Surrogate-model predictions

Q: What does ML-estimated HSE06 give for the (In_{C} + Al_{Si}) complex in 4H-carborundum?
A: The complex binding energy for (Al_{Si}-In_{C})[+] from Al_{Si}[-] + In_{C}[2+] (positive = bound) is 1.52 eV.

Q: What does surrogate HSE06 give for the (Sn_{Hf} + Li_{Hf}) complex in monoclinic hafnium(IV) oxide?
A: The complex binding energy for (Li_{Hf}-Sn_{Hf})[-] from Li_{Hf}[-] + Sn_{Hf}[0] (positive = bound) is 0.27 eV.